ML estimates (not first-principles results)

With ML-r²SCAN+rVV10, we obtain for ZnCd3Sb8 (zinc cadmium antimonide) in C222, No. 21 (temperature: 300) an isotopically pure average lattice thermal conductivity at 300 K (r2SCAN, BTE) of 1.72 W/m-K.

Calculations on Gd2DyLuO8 in P222 (temperature: 300) with ML-DFT (r2SCAN) yield an isotopically pure average lattice thermal conductivity at 300 K (r2SCAN, BTE) of 7.5 W/m-K.

Calculations on GdZn3Bi2O7F in P-1, No. 2 (temp. 300 K) with ML-DFT (r2SCAN) yield a lattice thermal conductivity without isotope scattering of 2.21 W/m-K.

With ML-DFT (r2SCAN), we obtain for SrBi2Se4 (strontium bismuth selenide) in R-3m, No. 166 (temperature: 300) an isotopically pure average lattice thermal conductivity at 300 K (r2SCAN, BTE) of 1.97 W/m-K.

With ML-DFT (r2SCAN), we obtain for Ba3WO6 in I4/mmm an isotopically pure average lattice thermal conductivity at 300 K (r2SCAN, BTE) of 1.80 W/m-K.

Calculations on KRb2Ba3La3Se9 in C2/c, No. 15 (temp. 300 K) with ML-r²SCAN+rVV10 yield a lattice thermal conductivity without isotope scattering of 2.15 W/m-K.

With ML-DFT (r2SCAN), we obtain for Cu3TaTe2S2 in Cmm2, No. 35 an isotopically pure average lattice thermal conductivity at 300 K (r2SCAN, BTE) of 5.0 W/m-K.

With ML-DFT (r2SCAN), we obtain for Ba2MnO3 (barium manganese oxide) in C2/c, No. 15 an isotopically pure average lattice thermal conductivity at 300 K (r2SCAN, BTE) of 2.03 W/m-K.

Calculations on SrMn3S4 (strontium manganese sulfide) in P2/c, No. 13 (temperature: 300) with ML-r²SCAN+rVV10 yield an isotopically pure average lattice thermal conductivity at 300 K (r2SCAN, BTE) of 1.43 W/m-K.

With ML-r²SCAN+rVV10, we obtain for InHfPSe6 in P-1, No. 2 (temp. 300 K) a lattice thermal conductivity without isotope scattering of 0.93 W/m-K.

Calculations on Cd3Te2Se in Imm2, No. 44 with ML-r²SCAN+rVV10 yield an isotopically pure average lattice thermal conductivity at 300 K (r2SCAN, BTE) of 3.7 W/m-K.

With ML-r²SCAN+rVV10, we obtain for BeCd7Se16 in R-3 (temperature: 300) an isotopically pure average lattice thermal conductivity at 300 K (r2SCAN, BTE) of 1.00 W/m-K.